Every entry in this file is a machine-learned estimate of what the listed functional would return, not a calculated or measured result. Some random noise has been added.

We consider a Cu_Sr-Be_Ti pair in antiferrodistortive STO, for which the estimated HSE06 binding energy (positive if they attract) (between neutral defects) is about 0.0 eV.
Checked the estimated HSE06 binding energy (positive if they attract) (between neutral defects) for a defect pair of Ca-site Ni and F-site Br in CaF2 (Fm-3m, no. 225) and got about 0.7 eV.
For the binding energy E_b (neutral pair from neutral constituents, energy released on pairing) of the F_O–Cu_In center in bixbyite In2O3 (Ia-3, #206), estimated HSE06 yields about 1.22 eV.
In the case of substitutional gallium complexed with substitutional sodium in carbon (#227), the pairing energy for neutral pair from neutral constituents (energy cost of separating the pair) from estimated HSE06 is 3.32 eV.
The estimated HSE06 functional places the binding energy of the complex (neutral pair from neutral constituents, > 0 is attractive) for Li$_\text{i}$–C$_\text{Ga}$ in cubic GaAs at 0.54 eV.
Property: E_bind for neutral pair from neutral constituents (positive means attraction); system: the vacancy–Co complex (VIn–CoIn) in cubic In₂O₃; estimated HSE06 value: about 0.98 eV.
For Te substituting for C next to a N interstitial (Te_{C}–Nᵢ) in zincblende SiC, the binding energy of the complex (neutral pair from neutral constituents, energy cost of separating the pair) at the estimated HSE06 level of theory is 1.64 eV.
Here the Eb for neutral pair from neutral constituents (> 0 is attractive) for a complex of a vanadium-on-Sn substitution and an Au-on-Sn substitution in α-SnO is given by estimated HSE06 as 1.6 eV.
